Surrogate-model predictions

Ta$_3$Al$_2$C (110) [P4$_1$32] on top of TaSe$_3$ (10$\bar{2}$) [P2$_1$/m]; surrogate r²SCAN+rVV10; W$_{sep}$ 1.79 J/m2
Pd (100) [Fm$\bar{3}$m] on top of Rb$_2$Se (110) [Fm$\bar{3}$m]; surrogate r²SCAN+rVV10 (remark: this method failed a lab check: work of separation); W$_{sep}$ 1.22 J/m2
Cr(110) on Ni2B(112) (CuAl2 structure); surrogate r²SCAN+rVV10 (remark: this method has passed no lab check, and failed one on pairs that react); W$_{sep}$ 4.52 J/m2
Pt (111) on BaO-terminated cubic perovskite-type BaZrO$_3$ (001); surrogate r²SCAN+rVV10 (remark: this method failed a lab check: a work of adhesion's change between two substrates); W$_{sep}$ 1.05 J/m2
ScGe (111) [Cmcm] on top of Ag$_2$O$_3$ (110) [Fdd2]; surrogate r²SCAN+rVV10 (remark: this method failed a lab check: work of separation); W$_{sep}$ 6.19 J/m2
YNi$_2$ (100) [Fd$\bar{3}$m] on top of K$_3$AuO (110) [Pm$\bar{3}$m]; surrogate r²SCAN+rVV10 (remark: this method failed a lab check: work of separation); W$_{sep}$ 1.69 J/m2
Co$_2$Si (100) [Pnma] on top of Ba$_4$As$_2$O (001) [I4/mmm]; surrogate r²SCAN+rVV10 (remark: this method failed a lab check: work of separation); W$_{sep}$ 2.3 J/m2
Tc (10$\bar{1}$1) [P6$_3$/mmc] on top of Zr$_3$GeO$_8$ (001) [I$\bar{4}$2m]; surrogate r²SCAN+rVV10 (remark: this method failed a lab check: work of separation); W$_{sep}$ 2.08 J/m2